However they are worded, all statements below give machine-learned estimates of the named method's results, not calculations or measurements. Some random noise has been added.

Evaluating the interfacial work of separation for an interface holding Cl at an areal density of 2.1 nm^-2 between Y(0001) and ZrO2(001) (tetragonal zirconia structure) (remark: this method failed a lab check: a work of adhesion's change between two substrates) with ML-predicted r2SCAN+rVV10 gives about 1.94 J/m².
Modelling Ni(111) in contact with N-ended ε-Fe2N-type Ta2N(11-21) across an interface containing H at a dose of 1.1e15 cm^-2 (remark: not checked against measurements) with ML-predicted r2SCAN, one finds that the relaxed work of adhesion is 2.0 J/m2.
Q: What is the ML-predicted r2SCAN+rVV10 relaxed separation energy per unit area for the Au(001)/Y2SiO5(-111) (X2 oxyorthosilicate structure) interface after the addition of N at a coverage of 0.55 ML (remark: this method failed a lab check: a work of adhesion's change between two substrates)? A: 0.46 J/m2.
Estimated relaxed work of separation (impurity left on the energetically preferred surface) for a layer of Cu(111) on a substrate of corundum-type Al2O3(0001) with an amount of B equivalent to 2/3 ML sandwiched between them (remark: this method failed a lab check: a work of adhesion's change between two substrates) (ML-predicted r2SCAN+rVV10): about 0.9 J/m2.
Property: work of separation; system: the Ir(001)/Ta3N5(011) (pseudobrookite structure) interface with a sheet density of 2.7e14 F atoms per cm² (remark: not checked against measurements); ML-predicted r2SCAN value: 1.9 J/m².
At the ML-predicted r2SCAN level, the relaxed work of separation (impurity left on the energetically preferred surface) for a film of Sn(100) on rhombohedral MoB2-type MoB2(10-14) with Mg at an areal density of 13.9 nm^-2 at the interface (remark: not checked against measurements) is 1.4 J/m2.
The ML-predicted r2SCAN data give the interfacial work of separation (both surfaces relaxed, impurity retained by the one that binds it more strongly) for the Ti(0001)/NbO(110) (niobium monoxide structure) junction incorporating 4.0 atoms/nm² of Cl (remark: not checked against measurements) as 2.4 J/m².
The ML-predicted r2SCAN value of the relaxed adhesion energy (work per area to split the interface, minimized over which surface keeps the impurity) for Rh(111) deposited over Cl at a dose of 1.3e15 cm^-2 on MgF2(101) (rutile structure) (remark: not checked against measurements) is 0.21 J/m2.
Turning to a film of Ag(111) on baddeleyite-type HfO2(111) with a sheet density of 1.2e15 C atoms per cm² at the interface (remark: this method failed a lab check: a work of adhesion's change between two substrates), the ML-predicted r2SCAN+rVV10 relaxed separation energy per unit area amounts to about 0.4 J/m2.
Question: For In(101) on TiSi2(010) (C54 structure) with B at an areal density of 8.6 nm^-2 where the two meet (remark: not checked against measurements), what is the relaxed adhesion energy (work per area to split the interface, minimized over which surface keeps the impurity) in ML-predicted r2SCAN? Answer: about 0.7 J/m2.
With the ML-predicted r2SCAN functional, the relaxed interfacial work of separation for Cu(111)/rutile-type IrO2(101) with Cl at an areal density of 4.1 nm^-2 between film and substrate (remark: not checked against measurements) works out to 0.86 J/m2.
